# Values estimated by a neural network for possibly hypothetical materials (not first-principles results)

Task: estimate the ML-r²SCAN shifted to the HSE06 gap result for HfCa₂S₄ (Pbam).
Answer: predicted onset above band gap 0.470 eV

Task: estimate the ML-r²SCAN+rVV10 result for CaLiK₂Br₅ (Cmc2₁).
Answer: predicted least direct gap with spin-orbit coupling 4.88 eV

Q: What does ML-r2SCAN meta-GGA give for Au₂RhPd₈ (C2/m)?
A: The states at the Fermi level is 1.00 per eV per atom.

Task: estimate the ML-r2SCAN meta-GGA result for AgRu₄V₃ (I4/mmm).
Answer: absorption of a small sphere in water (400 to 700 nm) 6.22 μm²/μm³

Task: estimate the ML-r2SCAN meta-GGA result for RuNiTi₆ (I4/mmm).
Answer: states at the Fermi level 0.96 per eV per atom

Task: estimate the ML-r²SCAN+rVV10 result for amorphous Hf77Zr14Ti9 oxide (remark: a learned potential made the glass).
Answer: mean bond length 2.096 Å

Task: estimate the ML-r2SCAN meta-GGA result for AlGaMn₄ (P1̄).
Answer: sunlight absorbed by an opaque piece 43.7 %

Task: estimate the ML-r2SCAN meta-GGA result for BaYO₄B (C2).
Answer: predicted least direct gap 4.48 eV

Task: estimate the ML-r2SCAN meta-GGA result for Ga₅Co₁₀Mn₄V (R3̄m).
Answer: lowest plasmon 17.0 eV

Q: What does ML-r2SCAN meta-GGA give for Cu₄Zn₂Ge₂S₇O (P4₂)?
A: The electronic polarisability is 48.7 Å³ per formula unit.

Task: estimate the ML-r2SCAN meta-GGA result for CsTm(SeO3)Cl2 (P21/c) (remark: 4f levels left out).
Answer: gap slope with pressure -55 meV/GPa

Task: estimate the ML-r2SCAN meta-GGA result for K₂ReF₆ (potassium hexafluororhenate(IV)) (P3̄m1) (at 300 K).
Answer: median speed (heat carriers) 1.82 km/s

Task: estimate the ML-r2SCAN meta-GGA result for SnZnAg₂Se₂S₂ (Fmm2) (at 300 K).
Answer: heat capacity weighted anharmonic linewidth percent of frequency 5.66

Q: What does ML-r²SCAN+rVV10 shifted to the HSE06 gap give for Ge₈H₈Br₂CoN₂P₂ (C2/c)?
A: The predicted onset above band gap is 0.158 eV.

Task: estimate the ML-r2SCAN meta-GGA result for Sr10Sn4Te9O9 (P-3m1).
Answer: elastic constant (C44) 20.7 GPa

Q: What does ML-r²SCAN+rVV10 give for Cs₂Ge₁₇Te₃Se₂ (Cm)?
A: The electron density of states mass is 0.51 m_e.

Q: What does ML-HSE06 hybrid DFT give for CsReO₄ (cesium perrhenate) (Pnma)?
A: The electronic polarisability is 10.0 Å³ per formula unit.

Task: estimate the ML-r2SCAN meta-GGA result for Hf3Fe4C6 (R-3m).
Answer: mean sound speed 4.18 km/s

Task: estimate the ML-r2SCAN meta-GGA result for Na2C2O5 (P1).
Answer: gap slope with pressure 79 meV/GPa

Task: estimate the ML-r²SCAN shifted to the HSE06 gap result for Pb₄Sn₃TiSe₁₂ (P1̄).
Answer: predicted onset above band gap 0.248 eV

Task: estimate the ML-r2SCAN meta-GGA result for Ti₂PdSr₄O₁₀ (Cmce).
Answer: vibrational free energy (600 K) -71 meV/atom

Q: What does ML-r²SCAN+rVV10 give for SnIn₂MgAs₄ (I4̄2m) (at 300 K)?
A: The lattice thermal conductivity (c) is 12.4 W/(m K).

Q: What does ML-r²SCAN+rVV10 give for Al2SiSeS2 (P-1)?
A: The gap slope with pressure is -117 meV/GPa.

Task: estimate the ML-r2SCAN meta-GGA result for a neutral tin vacancy defect in Sn₂Ta (P6₂22) (Sn-rich).
Answer: change of net moment -0.01 μB

Q: What does ML-r2SCAN meta-GGA give for InSc₁₆Mg (P6₃/mmc)?
A: The elastic constant (C33) is 105 GPa.

Q: What does ML-r²SCAN+U and HSE06 give for MoMg₂O₄ (P4₁22)?
A: The largest harvesting figure is 0.05 GPa.

Q: What does ML-r²SCAN+rVV10 give for TbKTe₂ (R3̄m)?
A: The hole mass (along c) is 2.57 m_e.

Q: What does ML-r2SCAN meta-GGA give for Zn₃Ni₂Co (Cmmm)?
A: The mean field temperature is 385 K.

Task: estimate the ML-r2SCAN meta-GGA result for PuGa3 (P63/mmc).
Answer: interband ε2 (1.5 eV) 39.3

Q: What does ML-r2SCAN meta-GGA give for Ca3SiH2 (Cmcm)?
A: The Poisson ratio is 0.212.

Q: What does ML-r²SCAN shifted to the HSE06 gap give for TaCa₂N₃ (P1̄)?
A: The birefringence at long wavelengths is 0.114.

Q: What does ML-r²SCAN+rVV10 with HSE06 band edges give for Fm-3m YP(100) on P-3m1 CaMg2Bi2(0001), fit 2 (remark: this method failed a lab check)?
A: The hole barrier is -0.40 eV.